Approximate values from a learned model (not first-principles results).

Compound & Space group & Theory & Remark & Result \\
\hline
PbZr$_{0.25}$Ti$_{0.75}$O$_3$/SrZr$_{0.25}$Ti$_{0.75}$O$_3$ heterojunction, coherently strained to (001)-oriented PbSnO$_3$ & - & an ML model of a dielectric-dependent hybrid+SOC & this method failed a lab check & conduction-band edge of SrZr$_{0.25}$Ti$_{0.75}$O$_3$ above that of PbZr$_{0.25}$Ti$_{0.75}$O$_3$ 0.21 eV \\
(2 1 1)-oriented tetragonal BrPZn$_2$ surface & I$\bar{4}$2d, no. 122 & ML-r2SCAN+rVV10 & - & E$_{surf}$ 0.60 J/m2 \\